Surrogate-model predictions

{"formula": "Fm-3m TbTe(100)/Cmce P(010)", "xc": "estimated r2SCAN+rVV10", "remark": "this method failed a lab check: work of separation", "work of separation [J/m²]": 0.83}